Estimates, from a fitted model

Columns: ML-estimated formation enthalpy [eV/atom]; ML-estimated mean atomic volume [Å^3]; ML-estimated hardness [GPa]; ML-estimated T_m [K]
Mo3Te: 0.02 16.8 6.3 1816
RbAlH2CO5 (Imma): -2.05 11.4 3.39 916
Bi2PbW3Se10: -0.37 25 1.78 1099
Sr3Ge5: -0.56 26 3.39 1276
NiCu2 (Fd-3m): -0.01 11.4 3.13 1288
K2SiBr4Cl2: -1.56 30 0.80 625
AgLi2: -0.12 16.8 0.54 649
Pd2Au: -0.05 15.4 1.29 1595
Gd0.95Pr0.05CoO2.968 (Pnma, #62): -2.61 10.6 11.6 2035
GeCoSe: -0.32 15.8 7.3 1281
PbI4 (plumbic iodide): -0.32 44 0.487 518
PdBr: -0.36 23 0.92 759
Cs1.8K0.2S (Pnma, #62): -1.29 40 0.62 900
Sc6SeS12: -1.77 20 3.90 1497
W3Au2O12: -1.51 13.8 5.1 1057
CsReS4: -0.72 29 1.27 909
NaAl: -0.06 23 1.49 771
BaCrTe4: -0.80 33 1.57 1197
K2Ag7: -0.01 23 1.45 933
Cl4Sn: -1.07 32 0.56 290
Cs2MoO3.6S0.4: -2.13 24 1.51 1031
BaF2(H2O)2: -2.06 10.7 1.28 644
Ge3P4 (P6_3/m, #176): -0.08 21 6.0 1075
YbGaO3: -3.05 11.2 12.5 2213